Neither calculated nor measured, every value below is a machine-learned model's estimate of what the named method would find. Some random noise has been added.

In this work, the complex binding energy (positive if bound) for neutral pair from neutral constituents for a pair made of Sc at an interstitial site and Al at the Hf position (Sc_i–Al_Hf) in m-HfO2 at the ML-predicted HSE level is about 5.71 eV.
Using ML-predicted HSE, we find that the binding energy (positive if they attract) (between neutral defects) for an Al dopant on an In site neighboring a missing Ga atom in CuAu-I ordered In0.5Ga0.5As (No. 115, an ordered alloy) is about 0.29 eV.
With the ML-predicted r²SCAN functional, the bulk-to-interface segregation energy for the chlorine interstitial at the interface of ytterbium (fcc) on SiGe(110) (remark: an idealized interface) works out to -5.5 eV.
Our ML-predicted HSE estimate of the binding energy (positive if they attract) (between neutral defects) for a substitutional Hf impurity adjacent to a substitutional Nb impurity in germanium (Ge) is 1.6 eV.
Q: What is the ML-predicted HSE E_bind for neutral pair from neutral constituents (positive = bound) for the Bi-S pair (Bi_Si–S_O) in zircon-type HfSiO4? A: 0.3 eV.
Using ML-predicted HSE, we find that the E$_{b}$ (neutral pair from neutral constituents, energy released on pairing) for the manganese–hafnium complex (Mn$_\text{Ge}$–Hf$_\text{i}$) in zinc-blende Si$_{0.5}$Ge$_{0.5}$ (F$\bar{4}$3m, ordered alloy phase) is 2.9 eV.
Entry for an extra chlorine atom between lattice sites placed at the yttrium (hcp)-on-silicon(100) interface (remark: an idealized interface): ML-predicted r²SCAN interface segregation energy (lowest-energy interface site minus semiconductor bulk site) = -5.9 eV.
For selenium on a host lattice site sitting between the magnesium film and the SiGe(110) surface (remark: an idealized interface), the interface segregation energy expected from ML-predicted r²SCAN is -1.5 eV.
The attachment energy (one extra neutral interstitial joining a neutral cluster, positive if bound) for a complex of one vacancy and two S on adjoining lattice sites in Ge with interstitial chromium attached, according to ML-predicted HSE, is 2.7 eV.
For ruthenium at an interstitial site where a-Ho₀.₇Si₀.₃O₁.₄₁N₀.₁₆ meets germanium(100) (remark: an idealized interface; a learned potential made the glass), we find the ML-predicted r²SCAN bulk-to-interface segregation energy to be -1.1 eV.
ML-predicted r²SCAN predicts the segregation energy (final minus initial energy as the dopant leaves the semiconductor interior for the best interface site) for one molybdenum atom in an interstitial position at the silicon(100) face beneath a layer of HfSn (remark: an idealized interface) to be -2.57 eV.
For the binding energy (positive if they attract) (between neutral defects) of the complex formed by Sb at the O position and a Co interstitial defect (Sb_O–Co_i) in corundum (Al2O3), ML-predicted HSE yields 4.78 eV.
The segregation energy (negative when the best interface site is more stable than a site inside the semiconductor) that ML-predicted r²SCAN assigns to boron occupying one Si site at the silicon(111) face beneath a layer of Zr₅Ge₃ (remark: an idealized interface) is about -1.07 eV.
Checked the ML-predicted HSE trap binding energy (last interstitial only, all species neutral, positive if trapped) for the defect in diamond-cubic Ge (Fd-3m) made by adding an extra gold atom between lattice sites to a dopant-vacancy complex of composition Ga4V and got 4.9 eV.
Estimated relaxed adhesion energy (work per area to split the interface, minimized over which surface keeps the impurity) for the titanium(0001)/orthorhombic perovskite-structured lanthanum scandate (010) stack with sulfur at a coverage of 1.08 ML between the layers (remark: not checked against measurements) (ML-predicted r²SCAN): 0.32 J/m2.
The ML-predicted HSE value of the E_bind (positive means attraction) for neutral pair from neutral constituents for S on Ge's site next to interstitial Co in zinc-blende SiGe (F-43m, an ordered alloy) is about 1.11 eV.
ML-predicted HSE puts the incremental binding energy (separate cluster and interstitial minus the combined complex, all neutral) for the complex formed when one carbon atom in an interstitial position joins a cluster of three N substituted next to a vacancy in Ge (germanium) at 3.3 eV.
Note that the ML-predicted HSE binding energy of the complex (> 0 is attractive) for neutral pair from neutral constituents for a nearest-neighbor Na<sub>Ge</sub>–Nb<sub>i</sub> pair in germanium (Ge) is 2.89 eV.
